Task: estimate the ML-r2SCAN result for the (001) surface of KInAt4 (space group P2/m).
Answer: ionisation energy 5.89 eV

Task: estimate the ML-r2SCAN result for a tetragonal CdIn2SnAs4(110) slab (space group I-42m).
Answer: ionisation energy 5.13 eV

Q: What does ML-r2SCAN+U give for the (010) surface of Li8TiNi4Ge3O16 (space group P1)?
A: The ionisation energy is 5.34 eV.

Q: What does ML-r2SCAN give for a monoclinic ZnSb2F8(001) slab (space group C2/m)?
A: The ionisation energy is 7.20 eV.

Task: estimate the ML-r2SCAN result for a monoclinic CuUTeS(010) slab (space group Cc).
Answer: ionisation energy 4.25 eV

Task: estimate the ML-r2SCAN+rVV10 result for an orthorhombic Cs2AgTaTe4(001) slab (space group Fddd).
Answer: ionisation energy 4.43 eV

Q: What does ML-r2SCAN give for the (101) surface of NaCoPtO4 (space group Imma)?
A: The ionisation energy is 3.30 eV.

Task: estimate the ML-r2SCAN+rVV10 result for an orthorhombic Bi3GaS6(110) slab (space group Cmc2_1).
Answer: ionisation energy 5.94 eV

Task: estimate the ML-r2SCAN result for a hexagonal BeB2C2(0001) slab (space group P6_3/mmc).
Answer: ionisation energy 4.00 eV

Task: estimate the ML-r2SCAN+rVV10 result for the (01-11) surface of Mg4TeSe2S (space group P-3m1).
Answer: ionisation energy 4.64 eV

Task: estimate the ML-r2SCAN result for a monoclinic Tl2MgB4O10(10-2) slab (space group P2_1/c).
Answer: ionisation energy 6.63 eV

Task: estimate the ML-r2SCAN result for the (01-12) surface of Tb4V2O9 (space group P-3c1) (remark: 4f levels left out).
Answer: ionisation energy 2.89 eV

Q: What does ML-r2SCAN+U give for the (110) surface of Rh2WO6 (space group Pnnm)?
A: The ionisation energy is 6.15 eV.

Q: What does ML-r2SCAN give for the (10-1) surface of Sr2Ti2GeSiO10 (space group P-1)?
A: The ionisation energy is 6.54 eV.

Q: What does ML-r2SCAN give for the (011) surface of Ra7SrMn8O21 (space group C2221)?
A: The ionisation energy is 3.29 eV.

Task: estimate the ML-r2SCAN+rVV10 result for an orthorhombic Au2SiSeS2(100) slab (space group Cmc2_1).
Answer: ionisation energy 5.89 eV

Q: What does ML-r2SCAN+rVV10 give for an orthorhombic lead(II) oxide(010) slab (space group Pmn2_1)?
A: The ionisation energy is 4.94 eV.

Task: estimate the ML-r2SCAN result for the (0001) surface of Ba3In2Te6 (space group R-3c).
Answer: ionisation energy 4.82 eV

Task: estimate the ML-r2SCAN+rVV10 result for a monoclinic PbAcO2I(10-3) slab (space group P2_1/m).
Answer: ionisation energy 5.34 eV

Task: estimate the ML-r2SCAN+rVV10 result for an orthorhombic Ca3Al6Se11O(103) slab (space group Immm).
Answer: ionisation energy 5.77 eV

Q: What does ML-r2SCAN+rVV10 give for the (101) surface of Mg2Zn2Te3Se (space group C2)?
A: The ionisation energy is 5.84 eV.

Task: estimate the ML-r2SCAN result for a rhombohedral ZnHfWO6(10-17) slab (space group R3).
Answer: ionisation energy 7.46 eV

Task: estimate the ML-r2SCAN result for an orthorhombic YbCaMn2Bi2H2(113) slab (space group Pmma).
Answer: ionisation energy 3.70 eV

Task: estimate the ML-r2SCAN result for an orthorhombic Ba2ZnO3(100) slab (space group Immm).
Answer: ionisation energy 2.97 eV